ML-r2SCAN predicts that monoclinic As21 C6 K1 La14 Li14 in C2/m has an RMS Fermi velocity of 3.24 ×10⁵ m/s.
ML-r2SCAN predicts that Ni3Al2Ge3 in Cmcm has an RMS Fermi velocity of 6.12 ×10⁵ m/s.
ML-r2SCAN gives tetragonal Al3 Cu1 Zr12 in P4/mmm an RMS Fermi velocity of 2.78 ×10⁵ m/s.
ML-r2SCAN predicts that La2Al2Ga in Cmmm has an RMS Fermi velocity of 4.12 ×10⁵ m/s.
ML-r2SCAN predicts that Hf6Mg3Zn8CrCo4 in R-3 has an RMS Fermi velocity of 2.70 ×10⁵ m/s.
ML-r2SCAN gives monoclinic Ba9 Er9 Sr2 Zr4 in Cm an RMS Fermi velocity of 1.72 ×10⁵ m/s.
ML-r2SCAN gives orthorhombic Ru1 V3 in Pmmn an RMS Fermi velocity of 4.68 ×10⁵ m/s.
ML-r2SCAN gives cubic Co1 Ge1 Nb1 Ru1 in F-43m an RMS Fermi velocity of 2.47 ×10⁵ m/s.
ML-r2SCAN predicts that orthorhombic Al1 Ca2 Cu1 in Amm2 has an RMS Fermi velocity of 5.36 ×10⁵ m/s.
ML-r2SCAN predicts that orthorhombic Pd1 Pt1 Rh1 Zr1 in Pmmm has an RMS Fermi velocity of 3.76 ×10⁵ m/s.
ML-r2SCAN+rVV10 gives orthorhombic As6 Cu1 Ir2 La1 in Fmmm an RMS Fermi velocity of 3.86 ×10⁵ m/s.
ML-r2SCAN gives monoclinic Mg1 Pt2 in C2/m an RMS Fermi velocity of 4.97 ×10⁵ m/s.
ML-r2SCAN predicts that monoclinic Cu1 Ga4 Pd3 in Pm has an RMS Fermi velocity of 8.3 ×10⁵ m/s.
ML-r2SCAN predicts that orthorhombic Ag1 Ta6 Zn5 in Immm has an RMS Fermi velocity of 4.75 ×10⁵ m/s.
ML-r2SCAN predicts that orthorhombic C10 Nb7 Sc3 in Pnma has an RMS Fermi velocity of 3.81 ×10⁵ m/s.
ML-r2SCAN predicts that orthorhombic Au3 Ir2 Ni2 Pd9 in Amm2 has an RMS Fermi velocity of 3.06 ×10⁵ m/s.